Machine-learning estimates, not calculations

crystal & symmetry & case & functional & result \\
\hline
wurtzite GaN & No. 186 & B_Ga-Cu_Ga pair & ML-predicted HSE06 & binding energy (positive if they attract) (between neutral defects) 0.31 eV \\
monoclinic HfO2 & No. 14 & W_Hf-Cu_i pair & estimated HSE06 & binding energy (positive if they attract) (W_Hf(+2) + Cu_i(+1) → W_Hf–Cu_i(+3)) -0.03 eV \\